Surrogate-model predictions for real and hypothetical materials:

Be6SiO8 [Pmn21] by ML-HSE06 -> predicted E_gap 8.92 eV
Na2CaCl4 [Imma, no. 74] by ML-DD-r²SCANH with spin-orbit coupling -> predicted E_gap 8.97 eV
AgInOS [Cc] by ML-G0W0 with spin-orbit coupling -> predicted E_gap 1.07 eV
Y2ZnF8 [C2/m] by ML-HSE06 -> predicted E_gap 8.22 eV
InIrO3 [R-3, no. 148] by ML-DD-r²SCANH with spin-orbit coupling -> predicted E_gap 1.90 eV
LiMg4P3 [Cmcm, no. 63] by ML-HSE06 -> predicted E_gap 2.08 eV
MgMn2(PO4)2 [Amm2, no. 38] by ML-HSE06 -> predicted E_gap 4.88 eV
PdMnP2O7 [C2, no. 5] by ML-HSE06 -> predicted E_gap 2.54 eV
Sr6In2Ga12O27 [R3, no. 146] by ML-HSE06 -> predicted E_gap 4.36 eV
Ca2La4Sn3Sb4Rh4 [P3m1, no. 156] by ML-HSE06 -> predicted E_gap 0.00 eV
Ba2Al2Se5 [I-42m, no. 121] by ML-DD-r²SCANH with spin-orbit coupling -> predicted E_gap 3.79 eV
Hg3CaTe4 [I-42m, no. 121] by ML-HSE06+D3 -> predicted E_gap 0.94 eV
Ti4Tl4InGa3O20 [R-3m] by ML-HSE06 -> predicted E_gap 2.23 eV
Ag4CuPt5 [P-1, no. 2] by ML-DD-r²SCANH with spin-orbit coupling -> predicted E_gap 0.75 eV
Mg4Be6Si5Sn5P20 [C2/c, no. 15] by ML-HSE06 -> predicted E_gap 1.64 eV
ZrLi2Te6 [C2/m, no. 12] by ML-HSE06 -> predicted E_gap 0.21 eV
Mg2GaSbN4 [P-3m1, no. 164] by ML-HSE06 -> predicted E_gap 1.99 eV
CaSnBr4 [C2/m, no. 12] by ML-HSE06 -> predicted E_gap 3.16 eV
GaTa3O9 [Pmma, no. 51] by ML-DD-r²SCANH with spin-orbit coupling -> predicted E_gap 4.44 eV
NiPbCl6 [P-1, no. 2] by ML-HSE06 -> predicted E_gap 2.19 eV
PdRh2O4 [Fd-3m] by ML-HSE06 -> predicted E_gap 0.64 eV
Sr3Pd4O16 [P-4, no. 81] by ML-HSE06 -> predicted E_gap 0.86 eV
ZnPtCrO3 [P4/mmm, no. 123] by ML-HSE06 -> predicted E_gap 0.00 eV
Al3VRuCO7 [Pmm2, no. 25] by ML-HSE06 -> predicted E_gap 1.39 eV